YCu2LiP2 in P-3m1 by ML-r²SCAN => C33 145 GPa
SrAgSn2F10 in P1 by ML-r²SCAN+U => C33 54 GPa
PuV2S4 in Imm2 by ML-r²SCAN => C33 137 GPa
Hf5Ag5MoPt2 in R32 by ML-r²SCAN => C33 215 GPa
AuTiTe2 in P3m1 by ML-r²SCAN+rVV10 => C33 83 GPa
SiAuPb4 in Cm by ML-r²SCAN => C33 61 GPa
SrP4Pt8 in I4/mmm by ML-r²SCAN => C33 259 GPa
Ba2RhCuP2 in P3m1 by ML-r²SCAN => C33 109 GPa
La8MnCr5RuRh3 in C222 by ML-r²SCAN => C33 88 GPa
AgRuTeO6 in P-31c by ML-r²SCAN => C33 67 GPa
SrCo2ZnN in Cmcm by ML-r²SCAN => C33 175 GPa
C5H9Al3SY2O12P3 in P-1 by ML-r²SCAN+rVV10 => C33 108 GPa